Estimates, from a fitted model

For each compound: ML-estimated band gap [electron volts]; ML-estimated volume modulus [GPa]; ML-estimated thermal conductivity [W/(cm K)]; ML-estimated Young's modulus [gigapascals]; ML-estimated formation enthalpy [eV/atom]
Mg1.6Ca0.4NBr, 3.5, 71, 0.0337, 116, -1.39
Sn4SeI6, 1.9, 20.1, 0.00437, 24.6, -0.46
Sr0.99Ca0.01Cl2, 7.5, 34.8, 0.0197, 37.9, -2.88
BaEuCuS3, 1.7, 54, 0.0119, 70, -1.84
Ag3TaSe4, 2.3, 21.6, 0.0097, 25.5, -0.45
KSn4(AsO3)3, 2.7, 42.8, 0.0190, 58, -1.53
SnS0.1Te0.9, 0.27, 37.6, 0.0149, 56, -0.32
LiLaTe2O6, 3.9, 51, 0.0132, 66, -2.06
C0.985N0.015, 4.0, 308, 7.5, 732, 0.00
F-43m Al0.97La0.03Sb, 1.5, 56, 0.197, 71, -0.26
CdSn0.1Ge0.9As2, 0.58, 69, 0.0382, 73, -0.12
Ag2GePbS4, 1.8, 41.0, 0.00352, 36.2, -0.37
Hg3WS3Br4Cl2, 2.4, 17.3, 0.00369, 21.6, -0.60
Sr0.85La0.15TiO3, 3.3, 165, 0.0370, 244, -3.50
I0.25Br0.75S1.9, 2.1, 10.3, 0.0135, 15.4, -0.09
Sn2SbS1.4Se0.6I3, 1.6, 20.7, 0.00461, 25.7, -0.39
Lu3TaO6.4S0.6, 3.3, 149, 0.0151, 197, -3.53
BaZnGeS4, 3.6, 36.3, 0.0139, 51, -1.28
NaEuGeAuSe4, 1.8, 35.3, 0.0067, 37.7, -1.00
DyAl(SbO4)2, 3.9, 183, 0.061, 230, -2.51
Bi2TeSe1.5S0.5, 0.25, 41.3, 0.0064, 49.7, -0.26
Be2.7Cd0.3Sb2, 0.53, 63, 0.061, 81, -0.02
Sr3Nb5PO14, 2.0, 139, 0.0162, 176, -3.00
LaRbCdTe3, 2.0, 18.6, 0.0072, 27.5, -1.26